The numbers that follow are not calculations or measurements: all are machine-learned estimates of what the specified method would give. Some random noise has been added.

In the ML-predicted r2SCAN description of Bi occupying one Ge site at the NiAs2/Ge(001) interface (remark: an idealized interface), the interface segregation energy (referenced to the dopant inside the semiconductor, negative if the best interface site attracts it) is -1.77 eV.
Within the ML-predicted r2SCAN approximation, the dopant segregation energy for Sn on a host lattice site at the interface of amorphous Ga2O3 on Si(001) (remark: an idealized interface; a learned potential made the glass) takes the value -0.3 eV.
The value we adopt for the ML-predicted r2SCAN solute segregation energy (energy with the dopant at its preferred interface site less that with it in the semiconductor) of the Mo_i defect at the interface of Ge(001) with an overlayer of PdGe (remark: an idealized interface) is -2.71 eV.
Going by ML-predicted r2SCAN, the best-site segregation energy for an interface between amorphous Ca0.8Ge0.2O1.2 and SiGe(001) containing a single S interstitial (remark: an idealized interface; a learned potential made the glass) should be about -2.1 eV.
The ML-predicted r2SCAN segregation energy (final minus initial energy as the dopant leaves the semiconductor interior for the best interface site) for an interface between V2H and Si(001) containing In substituting for Si (remark: an idealized interface) is about -1.7 eV.
At the ML-predicted r2SCAN level, the interfacial segregation energy (energy at the preferred interface site, taking the semiconductor interior as zero) for substitutional In on the Si site sitting between the Hf2Ga3 film and the Si(110) surface (remark: an idealized interface) is about -1.8 eV.
When one As atom in place of a host Si atom at the interface between YNi and Si(001) (remark: an idealized interface) is treated with ML-predicted r2SCAN, the dopant segregation energy is -1.3 eV.
Estimated minimum segregation energy (interface minus semiconductor interior, at the most favourable site) for the Au_i defect at an interface site in the Cu (fcc)/Si(001) stack (remark: an idealized interface) (ML-predicted r2SCAN): -2.1 eV.
Property: interfacial segregation energy (energy at the preferred interface site, taking the semiconductor interior as zero); system: Bi on a host lattice site at the interface of Si(001) with an overlayer of RuO2 (remark: an idealized interface); ML-predicted r2SCAN value: -1.49 eV.
In the case of the Nb_i defect placed at the CaSi (CrB type)-on-Ge(001) interface (remark: an idealized interface), the best-site segregation energy from ML-predicted r2SCAN is -1.3 eV.
Property: dopant segregation energy (best interface site relative to the semiconductor interior, negative if the interface is preferred); system: Zn at an interstitial site at the interface of PdGe on Ge(111) (remark: an idealized interface); ML-predicted r2SCAN value: -2.8 eV.
Applied to the Ni2Ge/Ge(001) interface with an interstitial Ni atom (remark: an idealized interface), ML-predicted r2SCAN gives the segregation energy (final minus initial energy as the dopant leaves the semiconductor interior for the best interface site) as -1.84 eV.
Checked the ML-predicted r2SCAN segregation energy (negative when the best interface site is more stable than a site inside the semiconductor) for substitutional In at the boundary between Ge(001) and a film of amorphous Ho0.7Si0.3O1.41N0.16 (remark: an idealized interface; a learned potential made the glass) and got -0.3 eV.
Going by ML-predicted r2SCAN, the bulk-to-interface transfer energy (dopant energy at the best interface site minus that in the semiconductor) for interstitial Cu at the boundary between SiGe(001) and a film of MnSi (remark: an idealized interface) should be -1.1 eV.
Note that the ML-predicted r2SCAN interfacial dopant segregation energy for the LaGe (relaxed from COD 7222537)/Ge(110) heterointerface hosting Zn at a site normally held by Ge (remark: an idealized interface) is about -1.0 eV.
Based on ML-predicted r2SCAN, the best-site segregation energy (interface minus semiconductor interior) for Sr (fcc) on SiGe(001) with S on the Si sublattice at the interface (remark: an idealized interface) is estimated at -4.8 eV.
Property: interface segregation energy (lowest-energy interface site minus semiconductor bulk site); system: a substitutional Se atom where Cr meets Ge(001) (remark: an idealized interface); ML-predicted r2SCAN value: about -2.48 eV.
